{"formula": "NbRuB", "sg": "Pbam", "case": "(001) surface", "xc": "ML-DFT-r2SCAN", "surface energy per unit area [J/m2]": 3.3}
{"formula": "(123̄0)-oriented TlO₃H₃ surface", "sg": "P6₃/m, hexagonal", "xc": "ML-r²SCAN+rVV10", "surface energy per unit area [J/m2]": 0.5}
{"formula": "(103)-oriented AgLi₂AsS₄ surface", "sg": "I4̄2m, tetragonal", "xc": "ML-DFT-r2SCAN", "surface energy per unit area [J/m2]": 0.4}
{"formula": "(110)-oriented V₂In₈Te₁₆W surface", "sg": "Pmc2₁, orthorhombic", "xc": "ML-DFT-r2SCAN", "surface energy per unit area [J/m2]": 0.2}